# Predictions of a model fitted to DFT

compound	symmetry	case	functional	remark	result
C6H6KLiO7	P-1	-	ML-HSE	-	predicted E_gap 6.18 eV
sodium platinum chloride Na2PtCl6	Fm-3m, No. 225	-	ML-HSE	-	high-frequency relative permittivity 3.27
bismuth molybdenum oxide Bi14Mo5O36	C2, No. 5	-	ML-HSE	-	predicted E_gap 3.62 eV
La on InAs(001)	-	-	ML-r²SCAN	-	interface energy per unit area -3.88 J/m²
Al2SiO5	P-1, No. 2	-	ML-r²SCAN	without LO-TO splitting	highest optical phonon frequency at Γ 1015 1/cm
potassium silver hydride K2AgH3	Cmce, No. 64	-	ML-r²SCAN	-	effective mass of a hole (m*h) 2.13 m_0
niobium pentoxide	C2/c, No. 15	substitutional Ta on the Nb site	ML-HSE	further charges may be stable	(+1/0) donor level above the valence band 0.92 eV
a-SiO2/TlO_x/a-HfO2 (10.9×10¹⁴ Tl atoms/cm² in the interlayer)	-	-	ML-r²SCAN	a learned potential made the glass; this method failed a lab check; the HfO2 is largely crystalline	ΔVth -1.157 V